A fitted model's guesses (not simulated directly).

Task: estimate the ML-r2SCAN result for Sc3Au deposited on ZrO2 (remark: a learned potential made the glass).
Answer: unrelaxed work of separation 4.51 J/m²

Task: estimate the ML-r2SCAN result for crystalline V3HfN4 deposited on ZrO2, with 4.5 O/nm² at the interface (remark: a learned potential made the glass).
Answer: unrelaxed work of separation 4.12 J/m²

Q: What does ML-r2SCAN give for PtW on amorphous HfO2 (remark: a learned potential made the glass)?
A: The unrelaxed work of separation is 2.36 J/m².

Task: estimate the ML-r2SCAN result for V3Sn deposited on HfO2, with 7 O/nm² at the interface (remark: a learned potential made the glass).
Answer: unrelaxed work of separation 2.45 J/m²

Q: What does ML-r2SCAN give for Fe3Ni deposited on ZrO2 (remark: a learned potential made the glass)?
A: The unrelaxed work of separation is 2.13 J/m².

Q: What does ML-r2SCAN give for crystalline TaZrN2 deposited on Al2O3 (remark: a learned potential made the glass)?
A: The unrelaxed work of separation is 1.06 J/m².

Task: estimate the ML-r2SCAN result for Ru3Ir deposited on Al2O3, with 7 O/nm² at the interface (remark: a learned potential made the glass).
Answer: unrelaxed work of separation 1.49 J/m²

Q: What does ML-r2SCAN give for FeIr deposited on HfSiO4, with 7 O/nm² at the interface (remark: a learned potential made the glass)?
A: The unrelaxed work of separation is 1.21 J/m².

Task: estimate the ML-r2SCAN result for PdRu on amorphous HfO2 (remark: a learned potential made the glass).
Answer: unrelaxed work of separation 1.35 J/m²

Task: estimate the ML-r2SCAN result for Zr3Ag on amorphous Al2O3 (remark: a learned potential made the glass).
Answer: unrelaxed work of separation 2.52 J/m²

Q: What does ML-r2SCAN give for BiZn on amorphous Al2O3 (remark: a learned potential made the glass)?
A: The unrelaxed work of separation is 0.37 J/m².

Task: estimate the ML-r2SCAN result for AuIr deposited on ZrO2 (remark: a learned potential made the glass).
Answer: unrelaxed work of separation 0.76 J/m²

Task: estimate the ML-r2SCAN result for Be3La on amorphous ZrO2 (remark: a learned potential made the glass).
Answer: unrelaxed work of separation 3.24 J/m²

Q: What does ML-r2SCAN give for crystalline Mo3Pd deposited on ZrO2 (remark: a learned potential made the glass)?
A: The unrelaxed work of separation is 2.66 J/m².

Task: estimate the ML-r2SCAN result for Sn3Ti deposited on HfO2 (remark: a learned potential made the glass).
Answer: unrelaxed work of separation 1.02 J/m²

Task: estimate the ML-r2SCAN result for crystalline VMoN2 deposited on ZrO2 (remark: a learned potential made the glass).
Answer: unrelaxed work of separation 2.07 J/m²